Estimates for ideal, clean interfaces

crystal & theory & remark & ideal work of separation [J/m2] \\
\hline
Bi(0001)/ZrSe$_{2}$(0001) & estimated r2SCAN+rVV10 & this method failed a lab check: work of separation & 0.4 \\
SrNb$_{4}$O$_{6}$(001)/BaZnO$_{2}$(01-12) & estimated r2SCAN+rVV10 & this method failed a lab check: work of separation & 1.4 \\
RuO$_{2}$(101) covered by W(110) & estimated r2SCAN+rVV10 & this method has passed no lab check, and failed one on pairs that react & 4.7 \\
Cmcm Nb2B3(010) on R-3c Cr2O3(01-12) & estimated r2SCAN+rVV10 & this method failed a lab check: work of separation & 2.9 \\
bcc W(110)/CsICl$_{2}$(11-20) & estimated r2SCAN+rVV10 & this method failed a lab check: work of separation & 1.6 \\
P4/mbm V3B2(110) on P63/mmc Ti2GaC(0001) & estimated r2SCAN+rVV10 & - & 5.4 \\
P21/m HfS3(001) on F-43m BN(110) & estimated r2SCAN+rVV10 & - & 0.5 \\
SrCaGe(001)/Ag$_{2}$BaGeS$_{4}$(110) & estimated r2SCAN+rVV10 & - & 1.5 \\
Fd-3m Ge(100) on I4/mmm La2O2Te(101) & estimated r2SCAN+rVV10 & - & 0.7 \\
Mo$_{3}$Ga(110)/TaN(11-20) [P-62m] & estimated r2SCAN+rVV10 & - & 3.6 \\
ZrB$_{12}$(100)/LaCuO$_{3}$(01-12) & estimated r2SCAN+rVV10 & - & 5.9 \\
Nb$_{2}$GaC(0001)/Pd$_{2}$Si(10-10) & estimated r2SCAN+rVV10 & - & 4.4 \\
Ni$_{2}$Si(100)/TaSb$_{2}$(20-1) & estimated r2SCAN+rVV10 & - & 2.6 \\
Im-3m Ir3Ge7(100) on P4/nmm CuMnAs(001) & estimated r2SCAN+rVV10 & - & 2.6 \\
ErMg(100)/Ru$_{7}$B$_{3}$(0001) & estimated r2SCAN+rVV10 & - & 4.3 \\
ZnAl$_{2}$Te$_{4}$(100)/CuCl(100) & estimated r2SCAN+rVV10 & - & 1 \\
Pm-3m ZrRh3(100) on P63/mmc InGaO3(0001) & estimated r2SCAN+rVV10 & this method failed a lab check: work of separation & 2.4 \\
NiMnSb(100)/K$_{3}$As(0001) & estimated r2SCAN+rVV10 & this method failed a lab check: work of separation & 1 \\
R-3m B6As(0001) on R-3 CrBr3(0001) & estimated r2SCAN+rVV10 & - & 0.3 \\
Pm(0001)/NiS(11-20) & estimated r2SCAN+rVV10 & - & 3.5 \\
TiTc(100)/CoSi(100) & estimated r2SCAN+rVV10 & - & 4.9 \\
LiBr(110)/AgCuS(010) & estimated r2SCAN+rVV10 & - & 0.4 \\
LiTl(111)/TbN(100) & estimated r2SCAN+rVV10 & this method failed a lab check: work of separation & 1.1 \\
K$_{2}$Te(110)/Sm$_{2}$O$_{2}$S(0001) & estimated r2SCAN+rVV10 & - & 0.3 \\
Ag(111)/YGe$_{3}$(021) & estimated r2SCAN+rVV10 & - & 1.7 \\
LiPd(0001)/PtCoO$_{2}$(0001) & estimated r2SCAN+rVV10 & - & 5.7 \\
K$_{2}$SnCl$_{6}$(100)/TiS$_{3}$(001) & estimated r2SCAN+rVV10 & - & 0.1 \\
Re(0001)/PaIr$_{3}$(100) & estimated r2SCAN+rVV10 & - & 5 \\
Fm-3m Ag(111) on P-3m1 Nd2O3(01-11) & estimated r2SCAN+rVV10 & this method failed a lab check: work of separation & 0.8 \\
TaN-terminated Ta$_{2}$N(11−21) covered by Zn(0001) & estimated r2SCAN+rVV10 & this method has passed no lab check, and failed one on pairs that react & 2.6 \\
P63/mmc Sr(0001) on P3112 V6C5(0001) & estimated r2SCAN+rVV10 & - & 2.2 \\
Al(111) on B-ended MgB2(10−14) (aluminium diboride structure) & estimated r2SCAN+rVV10 & this method has passed no lab check, and failed one on pairs that react & 1.7 \\